Properties predicted by machine learning for real and hypothetical materials (not calculations).

formula; functional; remark; modulus of elasticity in tension [GPa]
non-crystalline B0.43Fe0.31Hf0.16Co0.1; ML-r²SCAN; "a learned potential made the glass; the modulus is about 15% above a fully relaxed glass's"; 209
non-crystalline Hf0.39In0.34Zr0.14Ga0.13O1.77; ML-r²SCAN+rVV10; a learned potential made the glass; 125
non-crystalline lanthanum zirconium hafnium oxynitride (La0.61Zr0.25Hf0.14O1.191N0.336); ML-r²SCAN+rVV10; a learned potential made the glass; 93
amorphous Sn6Te80Se14; ML-r²SCAN+rVV10; a learned potential made the glass; 19.6
non-crystalline Ge0.56Se0.23Ga0.21; ML-r²SCAN+rVV10; a learned potential made the glass; 71
amorphous Ga55Zn25As20 oxide; ML-r²SCAN+rVV10; a learned potential made the glass; 92
a-Co0.64B0.2C0.08W0.08; ML-r²SCAN; "a learned potential made the glass; the modulus is about 15% above a fully relaxed glass's"; 198
amorphous Co75B19Nb6; ML-r²SCAN; "a learned potential made the glass; the modulus is about 15% above a fully relaxed glass's"; 179
amorphous C53B35Si6N6 at 2.921 g/cm³; ML-r²SCAN+rVV10; a learned potential made the glass; 447
a-Ca0.59Zr0.27Si0.1Pd0.04; ML-r²SCAN; "a learned potential made the glass; the modulus is about 15% above a fully relaxed glass's"; 27.9
non-crystalline W0.8Si0.13Sn0.07O2.8; ML-r²SCAN+rVV10; a learned potential made the glass; 40.6
non-crystalline Sc0.54Hf0.46O1.73; ML-r²SCAN+rVV10; a learned potential made the glass; 144
amorphous H90Nb10 at 2.154 g/cm³; ML-r²SCAN+rVV10; a learned potential made the glass; 147
non-crystalline Zr0.83Sc0.17O1.92; ML-r²SCAN+rVV10; a learned potential made the glass; 141
non-crystalline Sn0.41Ga0.27In0.25Zr0.07O1.74; ML-r²SCAN+rVV10; a learned potential made the glass; 123
non-crystalline Sb0.38Te0.37Se0.19S0.06; ML-r²SCAN+rVV10; a learned potential made the glass; 20.1